La₅Sn₂C₂ (space group Fm3̄m); ML-r2SCAN meta-GGA; shear modulus: 26.9 GPa
cubic LaCd(100)/tetragonal InGaP₂(100) [zincblende (110)] interface; ML-r2SCAN+rVV10 (remark: this method failed a lab check); work of separation: 2.33 J/m²
Co in Rh at 450 K; ML-r2SCAN meta-GGA; free energy of segregation to grain boundaries: -0.18 eV
Ga2HfO5 (space group Pnnm), (011) surface, from the bulk band edges; ML-r2SCAN meta-GGA; ionization energy: 7.33 eV
NaBiS2 (space group Ccc2), (010) surface; ML-RPBE; adsorption energy of CO by RPBE: -0.08 eV
Ta₂Se (space group P4/nmm); ML-r2SCAN+rVV10; estimated band gap: 0.00 eV
C₂H₅N₄O₃PZn (space group P2₁/c); ML-r2SCAN+rVV10; hole mass: 7.8 m_e
Ca2FeO3Cl (space group P4/nmm); ML-r2SCAN+U and HSE06; static permittivity: 17.9
double-layer TaCo₂Te₂; ML-r2SCAN+rVV10 (remark: this method failed a lab check); work of separation: 0.378 J/m²
Mn (space group Fm-3m), dilute La solute; ML-r2SCAN meta-GGA; heat of solution from its element: 2.26 eV
(102) Co₄Al₃ surface (space group I4/mmm); ML-r2SCAN meta-GGA; adsorption energy of NH3 by r2SCAN: -0.96 eV
CdNi₇C₃₂O₃₂ (space group R3); ML-r2SCAN+rVV10; mean electron mass: 15.8 m_e
Nb5Zr (space group C2/m), (100) surface; ML-r2SCAN meta-GGA; work function: 3.80 eV
melt-quenched amorphous Ge₄₃Te₃₁Se₂₆ (at.%); ML-r2SCAN+rVV10 (remark: a learned potential made the glass); Young's modulus: 25.0 GPa
Tl₂SrS₂ (space group R3̄m); ML-r2SCAN meta-GGA; hole mass: 0.44 m_e
interface between Y₃Nb and amorphous HfO₂; ML-r2SCAN meta-GGA (remark: a learned potential made the glass; this method failed a lab check); effective work function: 3.29 eV